Surrogate-model predictions

formula; method; remark; work of separation [J/m²]
bcc Li(110) grown on cubic TiIr3(100); ML-predicted r2SCAN+rVV10; -; 3.5
hexagonal Cr2AlC(10-10) grown on hexagonal InN(11-20); ML-predicted r2SCAN+rVV10; this method failed a lab check: work of separation; 1.8
cubic TiW(111) [bcc (111)] grown on tetragonal Ca4As2O(101); ML-predicted r2SCAN+rVV10; this method failed a lab check: work of separation; 1.9
cubic Mg3NF3(100) grown on cubic LiCl(100); ML-predicted r2SCAN+rVV10; -; 0.4
tetragonal Co2B(110) grown on monoclinic NbAs2(10-1); ML-predicted r2SCAN+rVV10; -; 3.4
tetragonal MnGa(001) grown on tetragonal SnF4(001); ML-predicted r2SCAN+rVV10; this method failed a lab check: work of separation; 1.4
Rh(001)/Zr-ended CaZrO3(010) stack; ML-predicted r2SCAN+rVV10; this method failed a lab check: a work of adhesion's change between two substrates; 1.8
tetragonal ZrAl3(101) grown on tetragonal CuGaSe2(101); ML-predicted r2SCAN+rVV10; this method failed a lab check: work of separation; 1.7
hexagonal Ru2B3(10-10) grown on cubic InP(110); ML-predicted r2SCAN+rVV10; this method failed a lab check: work of separation; 2
hexagonal Ru(0001) grown on orthorhombic GeSe(100); ML-predicted r2SCAN+rVV10; this method failed a lab check: work of separation; 1.9
hexagonal WC(10-10) grown on pyrite-type PdSb2(100); ML-predicted r2SCAN+rVV10; -; 1.8
delafossite PtCoO2(11-20) grown on monoclinic NbAs2(001); ML-predicted r2SCAN+rVV10; -; 3.3
tetragonal V5Si3(100) grown on tetragonal Mn2Au(001); ML-predicted r2SCAN+rVV10; -; 4.3
MAX-phase V2GaC(0001) grown on trigonal AlPO4(0001); ML-predicted r2SCAN+rVV10; this method failed a lab check: work of separation; 2.4
rhombohedral NaLuS2(10-14) grown on cubic PbTiO3(100); ML-predicted r2SCAN+rVV10; -; 1.6
CsCl-type PrCd(110) grown on orthorhombic BaTiO3(100); ML-predicted r2SCAN+rVV10; this method failed a lab check: work of separation; 2
tetragonal Pd4Se(110) grown on CrB-type TaB(111); ML-predicted r2SCAN+rVV10; -; 4.7
cubic HoTe(100) grown on rhombohedral KErTe2(10-11); ML-predicted r2SCAN+rVV10; this method failed a lab check: work of separation; 0.5
scheelite-type HfGeO4(001) grown on cubic SiC2N4(100); ML-predicted r2SCAN+rVV10; -; 1.2
trigonal BeF2(10-10) grown on rhombohedral IrF3(10-11); ML-predicted r2SCAN+rVV10; -; 1.4
bcc Mo(100) grown on L12 VIr3(100); ML-predicted r2SCAN+rVV10; -; 5.7
hexagonal Cr2AlC(0001) grown on cubic PdCu3(110); ML-predicted r2SCAN+rVV10; -; 4
Fm-3m Co2MnGa(100) on Fd-3m LaRu2(111); ML-predicted r2SCAN+rVV10; -; 3.4
cubic ZrMo2(100) grown on rhombohedral PrAlO3(01-12); ML-predicted r2SCAN+rVV10; this method failed a lab check: work of separation; 2.6